Estimated by a model fitted to DFT

## m-HfO2, C_Hf-Si_Hf associate
estimated DFT-HSE06 results
pair binding energy for C_Hf²⁻ + Si_Hf¹⁻ → (C_Hf-Si_Hf)³⁻ (positive if bound): 0.95 eV

## GeO2 in P42/mnm, No. 136, Pt_i migration, rutile, +4 charge state
ML-DFT-r2SCAN results
migration barrier: 2.07 eV

## β-Ga2O3, K_Ga-V_Ga associate
estimated DFT-HSE06 results
pair binding energy for K_Ga²⁻ + V_Ga²⁻ → (K_Ga-V_Ga)⁴⁻ (positive if bound): -0.13 eV

## zinc-blende GaP in F-43m, vacancy of P next to a vacancy of P
ML-estimated DFT-HSE06 results
pair binding energy for V_P¹⁻ + V_P¹⁺ → (V_P-V_P)⁰ (positive if bound): 1.14 eV